MoS<sub>2</sub> (P6<sub>3</sub>/mmc, no. 194), vanadium atom occupying a Mo lattice site
functional: an ML model of the study of a defect (r²SCAN+rVV10, against HSE06's band edges)
remark: further charges may be stable
mid-gap defect formation energy in the most favourable chemical-potential limit: -0.3 eV

Ga<sub>2</sub>ZrO<sub>5</sub> (Cmcm, no. 63), Br atom occupying an O lattice site (Br<sub>O</sub>), in the growth that favours it most
functional: ML-r²SCAN with HSE06 band edges
remark: further charges may be stable
E<sub>form</sub> (E<sub>F</sub> at midgap): 1.3 eV